Output of a DFT surrogate.

amorphous Mg-Si-Sr-O (cation ratio Mg:Si:Sr = 51:39:10) / ML-r2SCAN (remark: a learned potential made the glass) / formation energy E_f -2.99 eV/atom
Cu(001) on Pt2Si(100) (ThH2 structure) / ML-r2SCAN+rVV10 (remark: this method failed a lab check) / ideal work of separation (W_sep) 3.22 J m-2
cubic CaF₂(110) on rhombohedral KErTe₂(101̄1) / ML-r2SCAN+rVV10 with HSE06 band edges (remark: 4f levels left out) / valence-band edge of CaF₂ above that of KErTe₂ -5.18 eV
Pm-3m Na3OCl(110) on Fm-3m NaBr(100) / ML-r2SCAN+rVV10 (remark: this method failed a lab check) / separation work 0.42 J m-2
amorphous Si₃₀.₈Ga₈.₂O₃₅.₄N₂₅.₆ / ML-r2SCAN+rVV10 (remark: a learned potential made the glass) / Young's modulus of elasticity 136 GPa
Sr2HgIn3 [P3m1] / ML-r2SCAN / plasma energy ħω_p 2.27 eV
Sr₂GaRuO₆ [Fm3̄m] / ML-r2SCAN / hole effective mass mp* 2.12 m_e
Ca₇Os₄O₁₉ [C2/m] / ML-HSE06 / predicted Eg 0.35 eV
NbPdB [Pnma], Bᵢ migration, path: the easiest / ML-r2SCAN on a learned potential's paths / Em 1.59 eV
HMnIn₂O₆ [P2₁/c] / ML-HSE06 / ε_inf 4.96
I4/mcm Pt3Ge(101) on Fd-3m Ge(100), fit 4 / ML-r2SCAN+rVV10 (remark: this method failed a lab check) / separation work 2.61 J m-2
BCrZrO6 [P42nm] / ML-HSE06 / predicted Eg 1.25 eV
Ra₂PO₂N₂H [Pnma] / ML-r2SCAN+rVV10 / incompressibility 76 GPa
amorphous Si54Ni37Ba9 oxide / ML-r2SCAN+rVV10 (remark: a learned potential made the glass) / mass per unit volume 3.39 g/cm3
orthorhombic LaAsTe(100) on monoclinic HfZrO₄(001) [ferroelectric hafnia (100)] / ML-r2SCAN+rVV10 with HSE06 band edges / valence-band edge of LaAsTe above that of HfZrO₄ 4.82 eV
CaMgAsF(101) surface [P4/nmm], from the bulk band edges / ML-r2SCAN / ionization energy 3.84 eV
monolayer SnS₂/Au(110) interface / ML-r2SCAN+rVV10 with HSE06 band edges (remark: this method failed a lab check) / ΦBn 0.16 eV
amorphous Ta-B-O (cation ratio Ta:B = 68:32) / ML-r2SCAN (remark: a learned potential made the glass) / static dielectric constant 13.7
Li₂Mo₃S₄ [P1̄] / ML-r2SCAN / shear modulus G 40.7 GPa
HgZnSe₂ [I4̄2d] / ML-HSE06 / ε_inf 7.79
bilayer CoI₂ / ML-r2SCAN+rVV10 (remark: this method failed a lab check) / interfacial work of separation 0.217 J m-2
monolayer ZrNCl on ZrSiTe / ML-r2SCAN+rVV10 with HSE06 band edges (remark: this method failed a lab check) / ΦBn 0.34 eV
amorphous arsenic-antimony-selenium (9 at.% As, 15 at.% Sb and 76 at.% Se) / ML-r2SCAN+D3 (remark: a learned potential made the glass) / formation energy E_f -0.02 eV/atom
CaCl₂·H₂C [Pnma] / ML-HSE06 / predicted Eg 6.71 eV
hexagonal TaB₂(101̄2) contact on cubic MgO(100) / ML-r2SCAN+rVV10 with HSE06 band edges (remark: this method failed a lab check) / ΦBn 2.51 eV
monolayer SnSe₂/HfTe₂ interface / ML-r2SCAN+rVV10 / work of separation without relaxation 0.22 J m-2
LaIn₂(121) surface [Imma] / ML-r2SCAN / specific surface energy 0.78 J m-2
Lu2BN2 [I4/mmm] / ML-r2SCAN / ρ(300 K) 21.7 micro-ohm cm
Sr₂AgIn₂ [Amm2] / ML-r2SCAN / plasma energy ħω_p 3.47 eV
InP/In₀.₂₅Al₀.₇₅As heterojunction, (001) orientation, at the in-plane lattice constant of AlAs / ML-HSE06+SOC (remark: this method failed a lab check) / conduction-band edge of In₀.₂₅Al₀.₇₅As above that of InP 0.41 eV
Ti₇In₃Sn₇S₁₈ [C2/c] / ML-r2SCAN / formation energy -1.02 eV/atom
amorphous (Sn₀.₈₈Hf₀.₁₂)O₂ / ML-r2SCAN+rVV10 (remark: a learned potential made the glass) / ΔEf -1.96 eV/atom